These calculated values have been blurred a little, so none is exact.

Approximate HSE06 (2+/+) level relative to the valence band maximum for the oxygen self-interstitial adjacent to the oxygen self-interstitial (Oᵢ–Oᵢ) in monoclinic zirconium(IV) oxide: 1.4 eV.
Approximate PBE0 | an aluminum dopant on a zirconium site adjacent to an interstitial hydrogen atom (Al_Zr–Hᵢ) in baddeleyite (zirconium(IV) oxide) (remark: the host may rearrange around Al_Zr–H_i(+2)) | (2+/+) level relative to the valence band maximum | about 1.02 eV
With approximate HSE06, the (0/2−) level relative to the valence band maximum for F on O's site next to a vacancy of Ge in rutile GeO2 (P42/mnm) (remark: the host may rearrange around F_O–v_Ge(0); F_O–v_Ge can rearrange into a lower defect) is about 1.24 eV.
Method: approximate HSE06; property: (+/0) level relative to the valence band maximum; structure: C on O's site next to La on Zr's site in HfZrO4 (Pc, an ordered alloy); value: about 3.91 eV.
Property: (+/0) level relative to the valence band maximum; system: a phosphorus dopant on a silicon site adjacent to a titanium dopant on a silicon site (PSi–TiSi) in beta-trisilicon tetranitride; approximate r2SCAN value: about 2.4 eV.
If you need the acceptor ionization energy (0/−) for a nitrogen-on-boron antisite adjacent to an interstitial hydrogen atom (N_B–Hᵢ) in h-boron nitride (remark: the host may rearrange around N_B–H_i(-1)), approximate PBE0 gives 4.18 eV.
With approximate HSE06, the acceptor ionization energy (0/−) for arsenic at a substitutional site adjacent to tin at a substitutional site (AsC–SnC) in diamond (carbon) (remark: As_C–Sn_C(0) may not be converged; As_C–Sn_C(-1) may not be converged; at or just beyond a band edge in HSE06) is 5.3 eV.
